Surrogate-model predictions

{"formula": "α-quartz silica", "sg": "P3221, No. 154", "case": "interstitial copper complexed with germanium on the silicon site", "xc": "ML-predicted HSE06", "remark": "shallow levels aren't counted", "transition level above valence band (+1/-1) [eV]": 5.02}
{"formula": "monoclinic ZrO2", "sg": "P21/c", "case": "interstitial F next to interstitial Mn", "xc": "ML-predicted HSE06", "remark": "shallow levels aren't counted", "transition level above valence band (+3/+2) [eV]": 1.23}
{"formula": "cubic scandium oxide", "case": "nitrogen on the oxygen site complexed with lanthanum on the scandium site", "xc": "ML-estimated HSE06", "remark": "shallow levels aren't counted", "transition level above valence band (+1/0) [eV]": 2.04}
{"formula": "h-boron nitride", "sg": "P63/mmc, No. 194", "case": "silicon on the boron site complexed with fluorine on the nitrogen site", "xc": "ML-predicted HSE06", "remark": "shallow levels aren't counted", "transition level above valence band (+1/0) [eV]": 3.93}
{"formula": "aluminum nitride (AlN)", "case": "tungsten on the aluminum site complexed with silicon on the aluminum site", "xc": "ML-estimated HSE06", "remark": "shallow levels aren't counted", "transition level above valence band (-1/-2) [eV]": 5.5}
{"formula": "ordered Hf0.5Zr0.5O2", "sg": "Pc, No. 7", "case": "phosphorus on the oxygen site complexed with fluorine on the oxygen site, long-range-ordered alloy", "xc": "ML-HSE06", "remark": "shallow levels aren't counted", "transition level above valence band (+2/0) [eV]": 2.5}
{"formula": "c-indium oxide", "case": "oxygen-site vacancy complexed with molybdenum on the indium site", "xc": "ML-HSE06", "remark": "shallow levels aren't counted", "transition level above valence band (+4/+3) [eV]": 1.62}
{"formula": "zinc-blende InP", "sg": "F-43m", "case": "vacancy of In next to interstitial Na", "xc": "estimated HSE06", "remark": "shallow levels aren't counted", "transition level above valence band (+1/0) [eV]": 0.19}
{"formula": "4H-silicon carbide", "sg": "P63mc, No. 186", "case": "interstitial chromium complexed with nitrogen on the carbon site", "xc": "ML-HSE06", "remark": "shallow levels aren't counted", "transition level above valence band (+1/0) [eV]": 2.38}
{"formula": "gallium nitride (GaN)", "case": "interstitial lithium complexed with tantalum on the gallium site", "xc": "surrogate HSE06", "remark": "shallow levels aren't counted", "transition level above valence band (+3/+2) [eV]": 2.01}
{"formula": "monoclinic HfO2", "sg": "P21/c", "case": "K on Hf's site next to Nb on Hf's site", "xc": "ML-estimated HSE06", "remark": "shallow levels aren't counted", "transition level above valence band (-2/-3) [eV]": 4.52}
{"formula": "rutile tin dioxide", "case": "interstitial nickel complexed with interstitial potassium", "xc": "ML-HSE06", "remark": "shallow levels aren't counted", "transition level above valence band (+2/+1) [eV]": 2.16}
{"formula": "sinoite (disilicon dinitride oxide)", "case": "sulfur on the oxygen site complexed with cadmium on the silicon site", "xc": "surrogate HSE06", "remark": "shallow levels aren't counted", "transition level above valence band (+1/0) [eV]": 1.51}
{"formula": "carbon (C)", "sg": "Fd-3m, No. 227", "case": "interstitial sodium complexed with sulfur at a substitutional site", "xc": "ML-estimated HSE06", "remark": "shallow levels aren't counted", "transition level above valence band (+2/+1) [eV]": 2.12}
{"formula": "2H-molybdenum disulfide", "case": "interstitial oxygen complexed with magnesium on the molybdenum site", "xc": "ML-predicted HSE06", "remark": "shallow levels aren't counted", "transition level above valence band (-2/-3) [eV]": 1.16}
{"formula": "beta-silicon nitride", "sg": "P63/m, No. 176", "case": "interstitial hydrogen complexed with zirconium on the silicon site", "xc": "ML-estimated HSE06", "remark": "shallow levels aren't counted", "transition level above valence band (+1/-1) [eV]": 3.01}
{"formula": "hexagonal lanthanum oxide", "case": "interstitial copper complexed with interstitial chlorine", "xc": "ML-predicted HSE06", "remark": "shallow levels aren't counted", "transition level above valence band (+3/+2) [eV]": 1.8}
{"formula": "silicon (Si)", "case": "interstitial chromium complexed with arsenic at a substitutional site", "xc": "estimated HSE06", "remark": "shallow levels aren't counted", "transition level above valence band (+2/+1) [eV]": 0.61}
{"formula": "monoclinic gallium oxide", "case": "interstitial chlorine complexed with silver on the gallium site", "xc": "surrogate HSE06", "remark": "shallow levels aren't counted", "transition level above valence band (+1/0) [eV]": 1.16}
{"formula": "θ-alumina", "case": "interstitial carbon complexed with carbon on the oxygen site", "xc": "ML-predicted HSE06", "remark": "shallow levels aren't counted", "transition level above valence band (-1/-2) [eV]": 5.44}
{"formula": "diamond-cubic Ge", "sg": "Fd-3m", "case": "S on Ge's site next to interstitial Na", "xc": "ML-HSE06", "remark": "shallow levels aren't counted", "transition level above valence band (+1/-1) [eV]": 0.72}
{"formula": "zircon (ZrSiO4)", "case": "yttrium on the zirconium site complexed with aluminum on the silicon site", "xc": "ML-predicted HSE06", "remark": "shallow levels aren't counted", "transition level above valence band (+1/0) [eV]": 0.2}
{"formula": "argutite (germanium dioxide)", "case": "interstitial nitrogen complexed with silver on the germanium site", "xc": "surrogate HSE06", "remark": "shallow levels aren't counted", "transition level above valence band (-2/-3) [eV]": 3.36}
{"formula": "CuAu-I ordered In0.5Ga0.5As", "case": "interstitial manganese complexed with interstitial hydrogen, long-range-ordered alloy", "xc": "surrogate HSE06", "remark": "shallow levels aren't counted", "transition level above valence band (+2/+1) [eV]": 0.22}